Estimated by a model fitted to DFT

the orthorhombic InBr(010)/orthorhombic Ba2ZnBi2(010) interface was studied in estimated r²SCAN+rVV10, where its work of separation per unit area equals 0.53 J/m2.
the cubic NiAl(110)/cubic CoO(100) interface was studied in estimated r²SCAN+rVV10 (remark: this method failed a lab check: work of separation), where its work of separation per unit area equals 1.41 J/m2.
Within estimated r²SCAN+rVV10, the orthorhombic Pd3Te2(110)/hexagonal Re(10-10) interface is found to have a work of separation per unit area of 3.28 J/m2.
Within estimated r²SCAN+rVV10, Pm-3m YbHg(110) on Pmmn RuB2(100) is found to have a work of separation per unit area of 2.66 J/m2.
Within estimated r²SCAN+rVV10, CuZn(110) in contact with N-terminated ε-Fe2N-structured Ta2N(−12−11) (remark: this method has passed no lab check, and failed one on pairs that react) is found to have an interface separation energy of 2.64 J/m2.
Within estimated r²SCAN+rVV10, the orthorhombic RuB2(001)/hexagonal WC(10-10) interface is found to have a work of separation per unit area of 3.83 J/m2.
Within estimated r²SCAN+rVV10, the hexagonal LaZn5(10-10)/hexagonal Zr(10-11) interface is found to have a work of separation per unit area of 2.99 J/m2.
Within estimated r²SCAN+rVV10, the orthorhombic Ir2Si(001)/hexagonal Ru(10-11) interface is found to have a work of separation per unit area of 4.58 J/m2.
Within estimated r²SCAN+rVV10, P21/c TaON(100) on R-3c NdAlO3(11-20) is found to have a work of separation per unit area of 1.8 J/m2.
the monoclinic TiO(201)/tetragonal Rb2HgO2(001) interface was studied in estimated r²SCAN+rVV10 (remark: this method failed a lab check: work of separation), where its work of separation per unit area equals 1.26 J/m2.
Cmcm V2B3(010) on Pnma TiB(001) was studied in estimated r²SCAN+rVV10, where its work of separation per unit area equals 6.81 J/m2.
the scheelite CaWO4(001)/tetragonal SrWO4(001) interface was studied in estimated r²SCAN+rVV10, where its work of separation per unit area equals 1.46 J/m2.